Estimated by a model fitted to DFT

Compound & Method & Work of separation [J/m²] \\
\hline
BPO₄(100)/CaBr₂(010) interface & surrogate r²SCAN+rVV10 & 0.68 \\